formula  space group  functional  intraband plasma frequency [eV]
Cu3In2Sb24Sn2Sr13  I-4  ML-r2SCAN  2.0
CaLaN4  P4/mmm  ML-r2SCAN  4.0
Au2ScSr  P4/mmm  ML-r2SCAN  5.0
Ga6Ir2La3  Pnma  ML-r2SCAN  2.1
ScAg2GeSe3S  P1  ML-r²SCAN+rVV10  2.0
Ag2CoRh  P4/mmm  ML-r2SCAN  5.6
AcCo4Dy3O8  P2  ML-r2SCAN  1.1
La4ZnAl2  R-3m  ML-r2SCAN  2.6
Fe4YZn  F-43m  ML-r2SCAN  3.4
FePd2Rh9  P4/mmm  ML-r2SCAN  5.2
Ag6Al3MgTb2Zn6  Pmmm  ML-r2SCAN  5.1
SnTe4Zn2  P-42m  ML-r²SCAN+rVV10  0.8